# Approximate values from a learned model (not simulated directly)

Formula; Symmetry; Theory; Result
Bi2 Cu1 In1 O6; P1; ML-r2SCAN+rVV10 shifted to the HSE06 gap; direct absorption onset at α = 1 μm⁻¹ 1.64 eV
Cu8 Mg2 Se1; Immm; ML-r2SCAN; lowest bare plasma energy over all polarisations 4.48 eV